Surrogate-model predictions

When C on O's site next to interstitial Mn in monoclinic ZrO2 (P21/c) is calculated with ML-HSE06, the Eb for C_O[-2] + Mn_i[0] ⇌ (C_O-Mn_i)[-2] (positive = bound) is 0.53 eV.
We ran ML-predicted r²SCAN on diffusion of the W_Si-V_Si complex in silicon carbide (F-43m, No. 216) (3C, 1+ charge state) and found that its migration barrier is 5.27 eV.
We ran estimated r²SCAN on diffusion of the Br_O-V_O complex in alumina (C2/m, No. 12) (θ-phase, 1+ charge state) and found that its migration barrier is 4.23 eV.
We ran ML-HSE06 on a Sc–Co defect pair (Sc_Hf–Co_i) in m-hafnium oxide and found that its Eb for Sc_Hf[-1] + Co_i[+1] ⇌ (Sc_Hf-Co_i)[0] (positive = bound) is 0.48 eV.
We ran ML-predicted HSE06 on a C–I defect pair (CN–IN) in aluminum nitride and found that its Eb for neutral pair from neutral constituents (positive = bound) is 3.51 eV.
We ran ML-predicted HSE06 on a Sn–W defect pair (SnGa–WGa) in gallium nitride and found that its Eb for Sn_Ga[+1] + W_Ga[0] ⇌ (Sn_Ga-W_Ga)[+1] (positive = bound) is 0.05 eV.